These calculated values have been blurred a little, so none is exact.

The E_seg (from bulk Si) for a substitutional Sn impurity (Ge or Si site) at the Si0.5Ge0.5-on-Si(111) interface (0.65×10¹⁴ per cm²) (remark: the alloy is an ordered stand-in), according to approximate r2SCAN meta-GGA, is -0.14 eV.
In this work, the E_seg (from bulk Ge) for Pb in place of Ge or Si at the interface of Ge on Si(001) (0.84×10¹⁴ per cm²) at the approximate r2SCAN meta-GGA level is 0.0 eV.
The approximate HSE06 hybrid DFT prediction for the E_seg (from bulk Ge) of Pb in place of Ge at the interface of GaAs on Ge(001) (1.55×10¹⁴ per cm²) is -0.2 eV.
As for H in an interfacial interstitial site of the Si-on-Si0.75Ge0.25(001) heterostructure (0.83×10¹⁴ per cm²) (remark: the alloy is an ordered stand-in), the segregation energy from bulk Si0.75Ge0.25 with approximate r2SCAN meta-GGA comes out at about 0.01 eV.
For substitutional Bi on the P site at the In0.5Al0.5P/In0.5Ga0.5P(001) interface (1.55×10¹⁴ per cm²), the segregation energy from bulk In0.5Al0.5P expected from approximate HSE06 hybrid DFT is -0.18 eV.
What does approximate r2SCAN meta-GGA give for the segregation energy from bulk GaAs of the In0.5Ga0.5P/GaAs(001) heterojunction with an interfacial Cu interstitial (0.78×10¹⁴ per cm²)? -0.2 eV.
Based on approximate HSE06 hybrid DFT, the E_seg (from bulk Ge) for substitutional Tl on Ge or Si sites at the Ge/Si(111) interface (1.95×10¹⁴ per cm²) is estimated at about 0.1 eV.
The segregation energy from bulk In0.25Ga0.75N that approximate r2SCAN meta-GGA assigns to Sc_Ga or Sc_In at the In0.25Ga0.75N/GaN(0001) interface (0.95×10¹⁴ per cm²) (remark: a nearly equal site gives another shift) is about -0.10 eV.
The table lists the approximate r2SCAN meta-GGA segregation energy from bulk In0.25Ga0.75As for the In0.25Ga0.75As/GaAs(001) heterojunction with an interfacial F interstitial (1.56×10¹⁴ per cm²) as about 0.01 eV.
The approximate r2SCAN meta-GGA functional places the E_seg (from bulk Ge) for substitutional Tl on Ge or Si sites at the Ge/Si(001) interface (1.69×10¹⁴ per cm²) at 0.0 eV.
Question: For substitutional Te on the As site at the In0.5Al0.5As/In0.5Ga0.5As(001) interface (0.72×10¹⁴ per cm²), what is the segregation energy from bulk In0.5Al0.5As in approximate r2SCAN meta-GGA? Answer: about -0.31 eV.
Turning to a substitutional In impurity (Ge or Si site) at the Si0.5Ge0.5-on-Si(001) interface (0.84×10¹⁴ per cm²) (remark: the alloy is an ordered stand-in), the approximate r2SCAN meta-GGA segregation energy from bulk Si0.5Ge0.5 amounts to about 0.13 eV.
We report the approximate r2SCAN meta-GGA E_seg (from bulk Ge) for selenium occupying the germanium site at the interface of GaAs grown on (110)-oriented germanium (1.46×10¹⁴ per cm²) as -0.37 eV.
With the approximate HSE06 hybrid DFT functional, the segregation energy from bulk In0.5Al0.5As for Cu as an interstitial at the interface of In0.5Al0.5As on InP(001) (1.43×10¹⁴ per cm²) works out to 0.1 eV.
This section concerns Se in place of Ge or Si at the interface of Ge on Si0.25Ge0.75(001) (0.79×10¹⁴ per cm²) (remark: the alloy is an ordered stand-in), whose segregation energy from bulk Si0.25Ge0.75 in approximate r2SCAN meta-GGA is about -0.1 eV.
If approximate r2SCAN meta-GGA is used for Br as an interstitial at the interface of Si0.5Ge0.5 on Si(110) (1.19×10¹⁴ per cm²) (remark: another sort of site lies lower; the alloy is an ordered stand-in), the resulting E_seg (from bulk Si) is about -0.22 eV.
For a system consisting of the Al0.25Ga0.75N/GaN(0001) heterojunction with an interfacial Cu interstitial (2.85×10¹⁴ per cm²), the approximate HSE06 hybrid DFT segregation energy from bulk Al0.25Ga0.75N is about -0.05 eV.
Result for the In0.5Ga0.5P/GaAs(001) heterojunction with an interfacial F interstitial (0.78×10¹⁴ per cm²), approximate r2SCAN meta-GGA level, segregation energy from bulk GaAs: about -0.3 eV.
